Learned estimates of DFT results for real and hypothetical materials (not simulated directly)

Compound  Symmetry  System  Method  VBM depth below vacuum [eV]
rhombohedral Ba4ZnCdSe6(01-12) surface  R-3m  from the bulk band edges  ML-HSE  4.63